Estimates for ideal, clean interfaces

{"formula": "Be (0001) (P6_3/mmc)/Co (100) (Fm-3m) stack", "xc": "ML-predicted r2SCAN+rVV10", "work of separation W_sep [J/m²]": 4.52}
{"formula": "NbPd3 (001) (I4/mmm)/Mg (0001) (P6_3/mmc) stack", "xc": "ML-predicted r2SCAN+rVV10", "work of separation W_sep [J/m²]": 3.03}
{"formula": "Sc5Si3 (0001) (P6_3/mcm)/Pt2Te3 (0001) (R-3m) stack", "xc": "ML-predicted r2SCAN+rVV10", "work of separation W_sep [J/m²]": 1.78}
{"formula": "Ir3Si (001) (I4/mcm)/Ru2Si (001) (Pnma) stack", "xc": "ML-predicted r2SCAN+rVV10", "work of separation W_sep [J/m²]": 4.74}